Ca2IrZn3 (space group P2/m) was studied in ML-r2SCAN, where its shear elastic modulus equals 27.7 GPa.
LaZr2SbAs4 (space group P2/m) was studied in ML-r2SCAN, where its plasma frequency ω_p equals 3.82 eV.
The (10-1) surface of La4Si2O8AsF (space group P21) was studied in ML-r2SCAN, where its specific surface energy equals 0.81 J/m².
The (001) surface of ZrRuO4 (space group I41/amd) was studied in ML-r2SCAN, where its specific surface energy equals 1.13 J/m².
Within ML-HSE06, C on N's site in Ag3NSeO3 (space group R3c) (remark: further charges may be stable) is found to have a (0/1−) defect level above the top of the valence band of 1.15 eV.
Within ML-r²SCAN with HSE06's shift, amorphous Al16.3Si12.3Y12.3O42.6N16.6 (remark: a learned potential made the glass; this method failed a lab check) is found to have an estimated E_Tauc of 4.75 eV.
amorphous La17.8Si8.7Ta8.4O65.1 was studied in ML-r2SCAN (remark: a learned potential made the glass), where its estimated band gap E_g including band-tail states equals 4.22 eV.
Gd3Y3ZrAl5 (space group Pmma) was studied in ML-PBEsol, where its intrinsic resistivity at 300 K equals 89 μΩ·cm.